Predictions of a model fitted to DFT for possibly hypothetical materials (not first-principles results):

crystal & space group & system & theory & phononic part of the thermal conductivity [W/(m·K)] \\
\hline
MnBa$_{2}$SSe$_{2}$ & P2/c, No. 13 & T = 300 K & ML-r²SCAN+rVV10 & 1.83 \\
CdMg$_{2}$SeO$_{2}$ & Cmc2$_{1}$, No. 36 & T = 300 K & ML-r²SCAN+rVV10 & 7.2 \\
Sr2NbWO6 & P21/c & at 300 K & ML-r²SCAN+U & 4.4 \\
pyrochlore Nb$_{2}$Ca$_{2}$O$_{7}$ & - & T = 300 K & ML-DFT-r2SCAN & 2.64 \\
Mg2Tl6Cu2Mo3O15 & C2 & at 300 K & ML-DFT-r2SCAN & 0.56 \\
AlCrNiO$_{4}$ & Imma, No. 74 & T = 300 K & ML-r²SCAN+U & 43 \\
AsSeCl & P3m1, No. 156 & T = 300 K & ML-r²SCAN+rVV10 & 3.04 \\
BaGeTe2 & Pm & at 300 K & ML-r²SCAN+rVV10 & 1.84 \\
Sn$_{2}$Zn$_{2}$AsP$_{3}$ & C2, No. 5 & T = 300 K & ML-DFT-r2SCAN & 27.3 \\
CdTlSbSe & R3m & at 300 K & ML-r²SCAN+rVV10 & 1.63 \\
Gd$_{2}$YO$_{5}$ & C2/m, No. 12 & T = 300 K & ML-r²SCAN+U & 5.2 \\
GaSeO$_{4}$F & C2/c, No. 15 & T = 300 K & ML-DFT-r2SCAN & 4.4 \\
Gd$_{5}$Bi$_{3}$S$_{12}$ & I2$_{1}$2$_{1}$2$_{1}$, No. 24 & T = 300 K & ML-DFT-r2SCAN & 1.02 \\
Li2GaBS4 & Cmcm & at 300 K & ML-DFT-r2SCAN & 4.1 \\
La$_{2}$SbInO$_{7}$ & Imma, No. 74 & T = 300 K & ML-DFT-r2SCAN & 4.4 \\
Ta$_{2}$Li$_{8}$O$_{9}$ & P$\bar{1}$, No. 2 & T = 300 K & ML-DFT-r2SCAN & 3.04 \\
Bi$_{7}$In$_{10}$Lu$_{6}$P$_{23}$ & F$\bar{4}$3m, No. 216 & T = 300 K & ML-DFT-r2SCAN & 1.70 \\
FeNa$_{6}$S$_{4}$ & P6$_{3}$mc, No. 186 & T = 300 K & ML-DFT-r2SCAN & 1.35 \\
LiB3S5 & P21/c & at 300 K & ML-DFT-r2SCAN & 1.89 \\
Na$_{2}$BO$_{4}$H$_{4}$I & P$\bar{1}$, No. 2 & T = 300 K & ML-DFT-r2SCAN & 1.42 \\
Sn$_{2}$Fe$_{4}$Cd$_{3}$Zn$_{6}$S$_{15}$ & P2$_{1}$/c, No. 14 & T = 300 K & ML-DFT-r2SCAN & 1.90 \\
CaNa$_{2}$F$_{4}$ & P2$_{1}$/c, No. 14 & T = 300 K & ML-DFT-r2SCAN & 2.08 \\
AgRuAs$_{2}$O$_{8}$ & C2/m, No. 12 & T = 300 K & ML-DFT-r2SCAN & 2.39 \\
Na2CoS2 & Ibam & at 300 K & ML-DFT-r2SCAN & 1.76 \\